Task: estimate the ML-DFT-r2SCAN result for K₂BaCaTa₄O₁₂ in Immm.
Answer: phonon-limited resistivity at 300 K 18 μΩ cm

Task: estimate the ML-DFT-r2SCAN result for K₂GdNb₅O₁₅ in Cmmm.
Answer: hole mass 2.9 m_e

Task: estimate the ML-r2SCAN+rVV10 result for TlGeTe in P3m1.
Answer: bulk modulus 32 GPa

Q: What does ML-r2SCAN+rVV10 with HSE06 band edges give for the pyrite-type PdSb₂ (100)/monoclinic Lu₂WO₆ (001) interface (remark: this method failed a lab check)?
A: The electron barrier is 1.0 eV.

Q: What does ML-r2SCAN+rVV10 with HSE06 band edges give for Al vacancy in Ga2AlS4 in R-3m (remark: further charges may be stable)?
A: The transition level above valence band (+1/0) is 0.4 eV.

Task: estimate the ML-r2SCAN+rVV10 result for KAmSeS in R-3m.
Answer: predicted band gap 0.0 eV

Q: What does ML-r2SCAN with HSE06 band edges give for Ni(Mg) in MgAl₂SiN₄ in I-42m (in the growth that favours it most) (remark: further charges may be stable)?
A: The formation energy with Fermi level in mid gap is 1.3 eV.

Q: What does ML-r2SCAN and HSE06 give for Rb₅CuO₂(CO₃) in Pmm2?
A: The static dielectric constant is 7.

Task: estimate the ML-r2SCAN+rVV10 result for amorphous Te62Nb25Zr13 oxide (remark: a learned potential made the glass).
Answer: Young's modulus 57 GPa

Q: What does ML-r2SCAN+rVV10 with HSE06 band edges give for the tetragonal HfSiS (001)/skutterudite IrAs₃ (100) interface (remark: this method failed a lab check)?
A: The electron barrier is 0.8 eV.

Q: What does ML-DFT-r2SCAN give for Mg₄Ga₅SiGe₃ in P-1?
A: The bulk modulus is 60 GPa.

Q: What does ML-DFT-HSE06 give for NaLaZn(CO3)(PO4) in P21?
A: The predicted band gap is 5.5 eV.

Task: estimate the ML-r2SCAN+U+rVV10 result for ErCl2·2H2O in C2/m.
Answer: hole mass 2.7 m_e

Q: What does ML-r2SCAN with HSE06's shift give for amorphous Ge31As16Se29S24 (remark: a learned potential made the glass; this method failed a lab check)?
A: The predicted Tauc gap is 1.4 eV.

Q: What does ML-r2SCAN with HSE06 band edges give for interstitial Ag in CuPN2 in I-42d (remark: further charges may be stable)?
A: The transition level above valence band (+1/0) is 2.8 eV.

Task: estimate the ML-r2SCAN, quasi-harmonic to first order result for Al₃TaSe₄ in P6₃/mmc.
Answer: mean linear thermal expansion at 300 K by r2SCAN 11 10⁻⁶/K